Estimates, from a fitted model

Table. ML-estimated band gap E_g [eV].
TlAsP₂Se₆, 1.8
NaNdP2O7, 6.8
Nd₃Pr₅O₁₂, 4.2
Ge₂Sb₂Te₄S, 0.65
monoclinic Cr₁.₉₄Sc₀.₀₆EuSe₄ (C2/m), 1.0
CsSnSbS₄, 2.2
Cs₂Mn₃Cd₂Se₆, 2.1
AgFeGe0.95Si0.05Te4, 0.47
Cs4Al(PS3)4, 3.2
Pb₀.₉₆Sn₀.₀₄Se, 0.16
GeTeRh, 0.80
Ga₄GeNa₂S₉, 3.4
cubic CsK₁.₇₅Na₀.₂₅Sb (Fm-3m), 1.1
monoclinic RbAuSe₂ (P2₁/c), 1.4
PtIn₂(SO)₂, 1.5
Mn₀.₂₃Al₀.₇₇N, 3.1
tetragonal MgCd₂WO₆ (I4/m), 3.4
Cu₁.₅₄Ni₀.₄₆O, 2.2
NaAlTe2S6, 2.1
GdIn₃Se₆, 1.1
HgIn₄Sb₄O, 0.17
RbSnI₂.₇₇Br₀.₂₃, 1.4
Zn₀.₇₅Cd₀.₂₅Te, 2.0
Cs₂YAg₃Te₉, 0.60